Machine-learning estimates, not calculations

Compound & Symmetry & Case & Functional & Remark & Result \\
\hline
baddeleyite-type HfO$_{2}$ & - & Zr–Be complex (Zr$_{\mathrm{Hf}}$–Be$_{\mathrm{i}}$) & ML-estimated HSE & shallow levels aren't counted & transition level below conduction band (-1/-2) 0.21 eV \\
monoclinic ZrO$_{2}$ & - & In–Te complex (In$_{\mathrm{Zr}}$–Te$_{\mathrm{O}}$) & surrogate HSE & shallow levels aren't counted & transition level below conduction band (+7/+5) 5.06 eV \\
wurtzite AlN & No. 186 & Mn–Mn complex (Mn$_{\mathrm{Al}}$–Mn$_{\mathrm{Al}}$) & ML-predicted HSE & shallow levels aren't counted & transition level below conduction band (+2/+1) 4.83 eV \\
diamond (C) & - & Al–Mn complex (Al$_{\mathrm{C}}$–Mn$_{\mathrm{i}}$) & ML-predicted HSE & shallow levels aren't counted & transition level below conduction band (+2/+1) 5.17 eV \\
C-type Sc$_{2}$O$_{3}$ & - & Cu–K complex (Cu$_{\mathrm{Sc}}$–K$_{\mathrm{Sc}}$) & ML-predicted HSE & shallow levels aren't counted & transition level below conduction band (-1/-2) 3.94 eV \\
4H-SiC & - & Al–Ru complex (Al$_{\mathrm{C}}$–Ru$_{\mathrm{Si}}$) & surrogate HSE & shallow levels aren't counted & transition level below conduction band (0/-1) 0.89 eV \\
ceria (CeO$_{2}$) & - & Na–Cl complex (Na$_{\mathrm{Ce}}$–Cl$_{\mathrm{i}}$) & ML-HSE & shallow levels aren't counted & transition level below conduction band (-2/-3) 0.5 eV \\
α-GaN & - & Hf–Hf complex (Hf$_{\mathrm{Ga}}$–Hf$_{\mathrm{Ga}}$) & estimated HSE & shallow levels aren't counted & transition level below conduction band (+2/+1) 0.21 eV \\
InGaZnO$_{4}$ & No. 10 & As–F complex (As$_{\mathrm{Ga}}$–F$_{\mathrm{i}}$), ordered alloy structure & ML-estimated HSE & shallow levels aren't counted & transition level below conduction band (+2/+1) 2.87 eV \\
zinc-blende GaAs & F-43m & Ca on Ga's site next to Li on Ga's site & ML-estimated HSE & shallow levels aren't counted & transition level below conduction band (0/-1) 1.21 eV \\
h-BN & P63/mmc & C on N's site next to I on N's site & ML-predicted HSE & shallow levels aren't counted & transition level below conduction band (+2/+1) 4.99 eV \\
ordered Hf$_{0.5}$Zr$_{0.5}$O$_{2}$ & No. 7 & Hf–Ta complex (Hf$_{\mathrm{Zr}}$–Ta$_{\mathrm{Hf}}$), ordered alloy structure & surrogate HSE & shallow levels aren't counted & transition level below conduction band (0/-1) 0.57 eV \\
rhombohedral perovskite LaAlO$_{3}$ & - & Ga–Mo complex (Ga$_{\mathrm{La}}$–Mo$_{\mathrm{Al}}$) & ML-estimated HSE & shallow levels aren't counted & transition level below conduction band (-1/-2) 0.82 eV \\
β-Si$_{3}$N$_{4}$ & - & S–O complex (S$_{\mathrm{N}}$–O$_{\mathrm{i}}$) & ML-predicted HSE & shallow levels aren't counted & transition level below conduction band (-1/-3) 0.17 eV \\
alpha-Al$_{2}$O$_{3}$ & No. 167 & Li–Mg complex (Li$_{\mathrm{Al}}$–Mg$_{\mathrm{Al}}$) & ML-predicted HSE & shallow levels aren't counted & transition level below conduction band (+1/0) 7.44 eV \\
A-La$_{2}$O$_{3}$ & - & C–Cr complex (C$_{\mathrm{La}}$–Cr$_{\mathrm{i}}$) & estimated HSE & shallow levels aren't counted & transition level below conduction band (-4/-5) 0.64 eV \\
rutile SnO$_{2}$ & No. 136 & Lu–N complex (Lu$_{\mathrm{Sn}}$–N$_{\mathrm{O}}$) & ML-HSE & shallow levels aren't counted & transition level below conduction band (+4/+3) 1.89 eV \\
cubic In$_{2}$O$_{3}$ & - & As–Mn complex (As$_{\mathrm{In}}$–Mn$_{\mathrm{In}}$) & ML-predicted HSE & shallow levels aren't counted & transition level below conduction band (+3/+2) 1.74 eV \\
B1 MgO & - & B–Sn complex (B$_{\mathrm{Mg}}$–Sn$_{\mathrm{Mg}}$) & ML-predicted HSE & shallow levels aren't counted & transition level below conduction band (+3/+1) 2.79 eV \\